formula & space group & system & method & remark & result \\
\hline
amorphous Ge24Sb14As14La48 & - & - & ML-r2SCAN with HSE06's shift & a learned potential made the glass; this method failed a lab check & predicted Tauc gap 1.7 eV \\
amorphous Al47Sr37Te16 oxide & - & - & ML-HSE06 & a learned potential made the glass & predicted gap with tail states 4.4 eV \\
Ca5Si3 on InAs(110) & - & - & ML-r2SCAN with HSE06 band edges & this method failed a lab check & electron barrier -0.5 eV \\
La4CuAl3O12 & P-1 & - & ML-r2SCAN & - & static dielectric constant 28 \\
Al1 Ga3 Mn1 Ti18 Zn3 & Pm$\bar{3}$ & - & ML-r2SCAN & - & shear modulus 68 GPa \\
amorphous SiO2/HfO2 with an oxide layer of Th, at 10.9×10¹⁴ cations/cm² & - & - & ML-r2SCAN & a learned potential made the glass; this method failed a lab check; the HfO2 is largely crystalline & threshold shift -0.41 V \\
Al1 In6 K1 O11 Si3 & Pmn2$_{1}$ & temperature: 300 & ML-r2SCAN & - & mean lattice thermal conductivity with one isotope of each element at 300 K by the Boltzmann equation in r2SCAN 1.0 W/(m K) \\
Au1 O6 Sb1 Zn2 & P312 & - & ML-r2SCAN+rVV10 & - & formation energy -1.2 eV/atom \\